Surrogate-model predictions

| compound | functional | ideal work of separation (W<sub>sep</sub>) [J m⁻²] |
|---|---|---|
| Er(0001)/RuB<sub>2</sub>(001) junction | surrogate r²SCAN+rVV10 | 4.04 |
| Cu(110)/HoMg(110) junction | surrogate r²SCAN+rVV10 | 2.88 |